Properties predicted by machine learning for real and hypothetical materials:

* AgCu3Se3 in R-3, (01-12) surface: ML-GGA-PBEsol surface energy 0.34 J/m2
* Fe₆GaAlK₂Ge (012) surface in Pm: ML-r²SCAN surface energy 0.79 J/m2